At the ML-r²SCAN level, orthorhombic Mn₂LaSiC in Cmcm shows a largest magnetic moment from the spin density integrated over an atomic sphere of 2.56 Bohr magnetons.
According to ML-r²SCAN, TaTiMn4Pd6 in P4/mmm has a largest magnetic moment from the spin density integrated over an atomic sphere of 4.15 Bohr magnetons.
At the ML-r²SCAN level, Os3Si in P4/mmm shows a largest magnetic moment from the spin density integrated over an atomic sphere of 0.43 Bohr magnetons.
According to ML-r²SCAN, orthorhombic ZnPt₃V₁₂ in Pmmm has a largest magnetic moment from the spin density integrated over an atomic sphere of 0.76 Bohr magnetons.